Within ML-r2SCAN meta-GGA, the (010) face of monoclinic ZnI$_2$Cl [C2, #5] is found to have a VBM depth below vacuum of 6.45 eV.
Within ML-r2SCAN+rVV10, a (13-1) slab of Ag2ThI6 [C2/m, monoclinic] is found to have a VBM depth below vacuum of 6.23 eV.
The (11-20) face of hexagonal lithium zinc arsenide [P6$_3$/mmc, #194] was studied in ML-r2SCAN+rVV10, where its VBM depth below vacuum equals 4.38 eV.
Within ML-r2SCAN+rVV10, the (010) face of orthorhombic CdGeS$_2$ [Pna2$_1$, #33] is found to have a VBM depth below vacuum of 5.58 eV.
The (110) surface of Ca2Ag2O5 [Pna21] was studied in ML-r2SCAN+U+rVV10, where its VBM depth below vacuum equals 4.89 eV.
The (010) face of triclinic hafnium titanate [P1, #1] was studied in ML-r2SCAN meta-GGA, where its VBM depth below vacuum equals 7.66 eV.
The (011) face of alpha-cadmium chromate was studied in ML-r2SCAN+U, where its VBM depth below vacuum equals 7.74 eV.
The (110) face of cubic Ag$_3$Ge$_2$As$_3$P$_6$ [I-43m, #217] was studied in ML-r2SCAN meta-GGA, where its VBM depth below vacuum equals 5.18 eV.
The (010) surface of ZrO2 [C2/c] was studied in ML-r2SCAN+D4, where its VBM depth below vacuum equals 7.33 eV.
Within ML-r2SCAN+rVV10, the (010) face of orthorhombic Ca$_3$Hf$_2$Te$_7$ [Pnma, #62] is found to have a VBM depth below vacuum of 4.88 eV.
Within ML-r2SCAN meta-GGA, the (10-10) face of trigonal Pb$_3$SnO$_8$ [P3$_2$21, #154] is found to have a VBM depth below vacuum of 7.62 eV.
Within ML-r2SCAN meta-GGA, the (10-1) face of monoclinic Y$_4$Al$_2$O$_9$ is found to have a VBM depth below vacuum of 5.63 eV.
The (110) face of tetragonal Ga$_2$GeS [I-42d, #122] was studied in ML-r2SCAN meta-GGA, where its VBM depth below vacuum equals 5.20 eV.
Within ML-r2SCAN+rVV10, the (111) face of monoclinic TiRuS$_3$ [P2$_1$/c, #14] is found to have a VBM depth below vacuum of 5.33 eV.
Within ML-r2SCAN meta-GGA, the (100) face of tetragonal sodium niobium oxide [I4$_1$, #80] is found to have a VBM depth below vacuum of 6.21 eV.
The (101) surface of Zn3Al2S6 [C2] was studied in ML-r2SCAN meta-GGA, where its VBM depth below vacuum equals 6.51 eV.
The (010) face of orthorhombic Cs$_3$RhCu$_2$Te$_2$S [Cmcm, #63] was studied in ML-r2SCAN meta-GGA, where its VBM depth below vacuum equals 2.10 eV.
The (110) face of tetragonal ZnBeTe$_2$ [I-42d, #122] was studied in ML-r2SCAN meta-GGA, where its VBM depth below vacuum equals 5.53 eV.
The (100) face of orthorhombic MgZn$_2$Te$_3$ [Cmc2$_1$, #36] was studied in ML-r2SCAN+rVV10, where its VBM depth below vacuum equals 5.83 eV.
The (211) surface of SnH2F2 [Im-3m] was studied in ML-r2SCAN+rVV10, where its VBM depth below vacuum equals 6.66 eV.
The (100) surface of Cu2Sc2O5 [Pna21] was studied in ML-r2SCAN+U+rVV10, where its VBM depth below vacuum equals 5.62 eV.
The (012) face of orthorhombic BaSc$_2$S$_4$ [Cmcm, #63] was studied in ML-r2SCAN meta-GGA, where its VBM depth below vacuum equals 5.45 eV.
Within ML-r2SCAN+rVV10, the (20-1) face of monoclinic Pt$_2$SnS$_6$ [C2/m, #12] is found to have a VBM depth below vacuum of 6.24 eV.
The (100) face of triclinic Hf$_7$TeO$_{16}$ [P1, #1] was studied in ML-r2SCAN meta-GGA, where its VBM depth below vacuum equals 6.17 eV.